Neural-network predictions for known or invented materials.

formula	functional	remark	valence band offset of the first layer with respect to the second layer [eV]
junction between GaAsSb (Sb content 93.75%) and GaAs, pseudomorphic on GaAs(110)	ML-HSE06 + SOC	this method failed a lab check	1.1
Al0.875Ga0.125As0.6875P0.3125/Zn0.5625Mg0.4375S0.4375Te0.5625 on GaAs(001)	ML-HSE06 + SOC	this method failed a lab check	-0.1
In0.5Ga0.5As/In0.3125Al0.6875As0.9375P0.0625 on In0.625Al0.375As(001)	ML-HSE06 + SOC	this method failed a lab check	0.3
junction between In₀.₂₅Ga₀.₇₅As₀.₅Sb₀.₅ and InP, pseudomorphic on In₀.₈₁₂₅Al₀.₁₈₇₅As(001)	ML-HSE06 + SOC	this method failed a lab check	0.7